Rough figures, taken from calculations and perturbed at random

[approximate HSE06] β-Ga2O3 (C2/m), Al on Ga's site next to S on O's site (remark: the host may rearrange around Al_Ga–S_O(+4)): (2+/4+) transition level above the valence band = 1.37 eV
[approximate HSE06] monoclinic HfO2, complex of S at the O position and W at the Hf position (remark: S_O–W_Hf(+8) may not be converged; S_O–W_Hf(+6) may not be converged; the host may rearrange around S_O–W_Hf(+6); the host may rearrange around S_O–W_Hf(+8); a level of S_O–W_Hf may be missing): (6+/8+) transition level above the valence band = 0.52 eV
[approximate HSE06] alpha-Al2O3 (R-3c), complex of F at the O position and a vacant O site: (0/+) donor level above the valence band = 6.63 eV
[approximate r2SCAN] SiC (F-43m), N migration by the vacancy mechanism, 3C, on Si's site, paired with a vacancy of Si, charge +1, unpaired electrons: 2 (remark: In r2SCAN a form with the empty site further from the guest, or the host further rearranged, lies up to 0.4 eV below the lowest compact form; In r2SCAN the search met a form with two or more host atoms on other elements' sites, 6.0 eV under the path's top; The r2SCAN search in 128 sites also met a path whose top is at only about 4.5 eV): energy barrier for three-dimensional migration = 5.34 eV